* ordered MnTe0.5Se0.5 (space group P3m1), aluminum-for-manganese substitution: ML-r2SCAN+rVV10 with HSE06 band edges (remark: further charges may be stable) (+1/0) level relative to the valence band maximum 1.57 eV